Machine-learning estimates, not calculations

According to estimated HSE06, substitutional lanthanum on the silicon sublattice next to a V_Si vacancy in hafnon, HfSiO4 (remark: shallow levels aren't counted) has a transition level for -3/-4 relative to the VBM of 3.59 eV.
According to ML-predicted HSE06, a nearest-neighbor pair of a Cl interstitial and Sr replacing a La atom in A-type La2O3 (remark: shallow levels aren't counted) has a +1/0 ionization level above the VBM of 0.69 eV.
According to ML-estimated HSE06, a complex of a vacancy on the gallium site and a Cr_i interstitial in InGaZnO4 (space group P2/m) (an ordered alloy) (remark: shallow levels aren't counted) has a thermodynamic +3/+1 level above the valence band of 0.6 eV.
At the ML-estimated HSE06 level, the Ga_Zr-Mn_i pair in monoclinic ZrO2 (remark: shallow levels aren't counted) shows a thermodynamic charge transition level (0/-1) from the valence band of 3.9 eV.
According to estimated HSE06, the 1NN complex of a single Re atom replacing Hf with Sc substituting for Hf in monoclinic HfO2 (remark: shallow levels aren't counted) has a 0/-1 charge-state transition energy above the VBM of 3.95 eV.
At the surrogate HSE06 level, one Be atom in place of a host Sc atom as a nearest neighbour of interstitial Fe in cubic Sc2O3 (space group Ia-3) (remark: shallow levels aren't counted) shows a thermodynamic +2/+1 level above the valence band of 1.96 eV.
At the ML-estimated HSE06 level, B on W's site next to interstitial Cr in bulk 2H-WS2 (remark: shallow levels aren't counted) shows a ε(+1/0) − E_V of 0.12 eV.
According to ML-HSE06, the nearest-neighbour configuration of Te on the As sublattice and the F_As substitutional defect in zinc-blende BAs (remark: shallow levels aren't counted) has a +1/0 level relative to the VBM of 1.02 eV.
At the ML-estimated HSE06 level, a nearest-neighbor pair of W replacing a Si atom and Mg in place of one Si atom in zinc-blende SiGe (an ordered alloy) (remark: shallow levels aren't counted) shows a thermodynamic charge transition level (0/-1) from the valence band of 0.7 eV.
At the surrogate HSE06 level, a nearest-neighbor pair of a N interstitial and an In atom occupying a Mg site in B1 MgO (remark: shallow levels aren't counted) shows a ε(+1/0) above the valence band maximum of 2.52 eV.
At the ML-HSE06 level, the Cu-on-In substitution as a nearest neighbour of the Mn-on-In substitution in bixbyite In2O3 (remark: shallow levels aren't counted) shows a ε(0/-1) − E_V of 1.62 eV.
According to estimated HSE06, a complex of Al at a site normally held by Si and Zn substituting for Si at nearest-neighbour separation in α-quartz SiO2 (remark: shallow levels aren't counted) has a (-2/-3) level measured from the valence band maximum of 4.51 eV.